The numbers that follow are not calculations or measurements: all are machine-learned estimates of what the specified method would give. Some random noise has been added.

The predicted film-substrate work of separation (including relaxation, with the impurity remaining on the surface where it is more stable) for a layer of copper(111) on a substrate of dimolybdenum nitride (001) (anti-anatase structure) with an amount of Cl equivalent to 1/2 ML sandwiched between them (remark: not checked against measurements), using ML-estimated r2SCAN, is 0.7 J/m².
The relaxed adhesion energy (work per area to split the interface, minimized over which surface keeps the impurity) for platinum(001) on tellurium dioxide (101) (paratellurite structure) with P at an areal density of 4.6 nm^-2 where the two meet (remark: not checked against measurements), according to ML-estimated r2SCAN, is about 0.3 J/m².
Checked the ML-estimated r2SCAN relaxed work of adhesion for a layer of tantalum(110) on a substrate of N-ended ditantalum nitride (11-21) (ε-Fe2N structure) with 3.9 atoms/nm² of Mn sandwiched between them (remark: not checked against measurements) and got 3.72 J/m².
Turning to ruthenium(0001) on strontium oxide (110) (rock salt structure) with P at a coverage of 1/4 ML between them (remark: this method failed a lab check: a work of adhesion's change between two substrates), the ML-estimated r²SCAN+rVV10 separation energy per unit area (after relaxation, impurity kept on the side that minimizes the energy) amounts to 1.9 J/m².
In the ML-estimated r2SCAN description of a layer of platinum(111) on a substrate of ceria(111) (fluorite structure) with Cl impurities at 2.2e14 cm⁻² sandwiched between them (remark: not checked against measurements), the interfacial work of separation is about 0.0 J/m².
In the case of an overlayer of vanadium(110) on pentatitanium trisilicide (10-10) (Mn5Si3 structure) with a sheet density of 1.1e15 N atoms per cm² at the buried interface (remark: this method has passed no lab check, and failed one on pairs that react), the relaxed adhesion energy (work per area to split the interface, minimized over which surface keeps the impurity) from ML-estimated r²SCAN+rVV10 is 3.6 J/m².
The short answer is that the ML-estimated r²SCAN+rVV10 interfacial work of separation for the cadmium(0001)/lithium tantalate (11-20) (lithium niobate structure) interface after the addition of 6.2 atoms/nm² of N (remark: this method failed a lab check: a work of adhesion's change between two substrates) is about 0.72 J/m².
For zinc(0001) bonded to Ti-ended Ti2AlC(0001) (211 MAX structure) with an amount of Cl equivalent to 0.44 ML in between (remark: this method has passed no lab check, and failed one on pairs that react), ML-estimated r²SCAN+rVV10 gives the interfacial work of separation as 0.25 J/m².
Based on ML-estimated r2SCAN, the relaxed interfacial work of separation for a film of CuAu(101) on lanthanum aluminate (10-10) (rhombohedral perovskite structure) with N at a coverage of 0.12 ML at the interface (remark: not checked against measurements) is estimated at 0.5 J/m².
Q: What is the ML-estimated r2SCAN relaxed work of separation (cost per unit area of detaching the film, with the impurity on the more favourable face) for aluminum(001) deposited over O at 8.0 atoms per nm² on gallium oxide (010) (β-gallia structure) (remark: not checked against measurements)? A: about 2.08 J/m².
In ML-estimated r2SCAN, the impurity-modified work of separation associated with thallium(0001) in contact with PtCoO2(11-20) (delafossite structure) across an interface containing 1.38 ML of O (remark: not checked against measurements) is 1.4 J/m².
The short answer is that the ML-estimated r2SCAN relaxed separation work (lower of the values for leaving the impurity on the film or on the substrate) for the interface between ruthenium(0001) and molybdenum dioxide (-101) (tugarinovite structure) containing F at a dose of 1.1e15 cm^-2 (remark: not checked against measurements) is 0.4 J/m².
Within ML-estimated r²SCAN+rVV10, the relaxed work of separation (impurity left on the energetically preferred surface) for the silver(111)/lanthanum oxybromide (001) (matlockite structure) boundary decorated with Cl impurities at 3.5e14 cm⁻² (remark: this method failed a lab check: a work of adhesion's change between two substrates) comes to 0.5 J/m².
